# Properties predicted by machine learning for possibly hypothetical materials (not first-principles results)

In0.625Al0.375As0.6875P0.3125–InAs0.75P0.25 heterointerface, coherently strained to (001)-oriented In0.375Al0.625As by ML-HSE06 with spin–orbit coupling (remark: this method failed a lab check) => VBO (In0.625Al0.375As0.6875P0.3125 relative to InAs0.75P0.25) -0.34 eV
In0.625Ga0.375As–Al0.5Ga0.5As heterointerface, coherently strained to (001)-oriented Zn0.25Cd0.75Se by ML-HSE06 with spin–orbit coupling (remark: this method failed a lab check) => VBO (In0.625Ga0.375As relative to Al0.5Ga0.5As) 0.08 eV
Cd0.4375Mg0.5625S0.5Se0.5–aluminum arsenide heterointerface, coherently strained to (110)-oriented AlP by ML-HSE06 with spin–orbit coupling (remark: this method failed a lab check) => VBO (Cd0.4375Mg0.5625S0.5Se0.5 relative to AlAs) -1.15 eV
In0.0625Al0.9375As0.3125Sb0.6875–In0.25Al0.75As0.5Sb0.5 heterointerface, coherently strained to (110)-oriented InP by ML-HSE06 with spin–orbit coupling (remark: this method failed a lab check) => VBO (In0.0625Al0.9375As0.3125Sb0.6875 relative to In0.25Al0.75As0.5Sb0.5) 0.09 eV
indium arsenide–In0.875Al0.125P heterointerface, coherently strained to (001)-oriented InAs by ML-HSE06 with spin–orbit coupling (remark: this method failed a lab check) => VBO (InAs relative to In0.875Al0.125P) 0.26 eV
Mg0.25Zn0.75O–Mg0.0625Zn0.9375O heterointerface, coherently strained to (0001)-oriented GaN by ML-HSE06 with spin–orbit coupling (remark: this method failed a lab check) => VBO (Mg0.25Zn0.75O relative to Mg0.0625Zn0.9375O) -0.16 eV
GaAs0.5Sb0.5–GaAs0.6875P0.3125 heterointerface, coherently strained to (001)-oriented GaAs by ML-HSE06 with spin–orbit coupling (remark: this method failed a lab check) => VBO (GaAs0.5Sb0.5 relative to GaAs0.6875P0.3125) 0.74 eV
phosphorus–Hg0.3125Zn0.375Mg0.3125S0.6875Se0.3125 heterointerface, coherently strained to (001)-oriented Ge by ML-HSE06 with spin–orbit coupling (remark: this method failed a lab check) => VBO (P relative to Hg0.3125Zn0.375Mg0.3125S0.6875Se0.3125) 0.88 eV
InAs0.75P0.25–In0.375Ga0.625As heterointerface, coherently strained to (001)-oriented In0.5Ga0.5As by ML-HSE06 with spin–orbit coupling (remark: this method failed a lab check) => VBO (InAs0.75P0.25 relative to In0.375Ga0.625As) 0.00 eV
GaAs0.875P0.125/AlP on GaP(001) by ML-HSE06 with spin–orbit coupling (remark: this method failed a lab check) => VBO (GaAs0.875P0.125 relative to AlP) 1.26 eV
Al0.4375Ga0.5625N–In0.1875Al0.4375Ga0.375N heterointerface, coherently strained to (0001)-oriented In0.1875Al0.8125N by ML-HSE06 with spin–orbit coupling (remark: this method failed a lab check) => VBO (Al0.4375Ga0.5625N relative to In0.1875Al0.4375Ga0.375N) -0.20 eV
In0.25Ga0.75P–In0.0625Al0.9375As heterointerface, coherently strained to (110)-oriented Zn0.3125Mg0.6875Te by ML-HSE06 with spin–orbit coupling (remark: this method failed a lab check) => VBO (In0.25Ga0.75P relative to In0.0625Al0.9375As) 0.19 eV
CdS0.25Se0.5625Te0.1875/Hg0.25Cd0.1875Mg0.5625S on InP(001) by ML-HSE06 with spin–orbit coupling (remark: this method failed a lab check) => VBO (CdS0.25Se0.5625Te0.1875 relative to Hg0.25Cd0.1875Mg0.5625S) 0.98 eV
InAs0.875Sb0.125–Al0.4375Ga0.5625As0.0625Sb0.9375 heterointerface, coherently strained to (001)-oriented InAs by ML-HSE06 with spin–orbit coupling (remark: this method failed a lab check) => VBO (InAs0.875Sb0.125 relative to Al0.4375Ga0.5625As0.0625Sb0.9375) -0.23 eV
In0.375Ga0.625As0.875Sb0.125–GaAs0.875Sb0.125 heterointerface, coherently strained to (001)-oriented InP by ML-HSE06 with spin–orbit coupling (remark: this method failed a lab check) => VBO (In0.375Ga0.625As0.875Sb0.125 relative to GaAs0.875Sb0.125) -0.09 eV
silicon–Si0.375Ge0.625 heterointerface, coherently strained to (001)-oriented Si0.59Ge0.41 by ML-HSE06 with spin–orbit coupling (remark: this method failed a lab check) => VBO (Si relative to Si0.375Ge0.625) -0.44 eV